Surrogate-model predictions

Within surrogate r2SCAN+rVV10, hexagonal Ta2GaC(0001) grown on antiperovskite Sr3BiN(110) (remark: this method failed a lab check: work of separation) is found to have a work of separation of 1.3 J m⁻².
cubic RuAl(111) grown on cubic SrPd2(111) was studied in surrogate r2SCAN+rVV10, where its work of separation equals 2.6 J m⁻².
Within surrogate r2SCAN+rVV10, α-GaGeTe(0001) grown on cubic BAs(111)B is found to have a work of separation of 0.3 J m⁻².
orthorhombic SiSe2(110) grown on cubic Si(100) was studied in surrogate r2SCAN+rVV10, where its work of separation equals 0.4 J m⁻².
Im-3m Ta(111) on I4/mcm Zr2Ni(110) was studied in surrogate r2SCAN+rVV10, where its work of separation equals 4 J m⁻².
hexagonal Pm(0001) grown on tetragonal ZrH2(101) was studied in surrogate r2SCAN+rVV10, where its work of separation equals 2 J m⁻².
Within surrogate r2SCAN+rVV10, P4/nmm PaAs2(001) on P-4m2 InGaAs2(112) [zincblende (110)] (remark: this method failed a lab check: work of separation) is found to have a work of separation of 0.7 J m⁻².
Pnma Cr3C(001) on P63/mmc Hf(10-10) was studied in surrogate r2SCAN+rVV10, where its work of separation equals 5.8 J m⁻².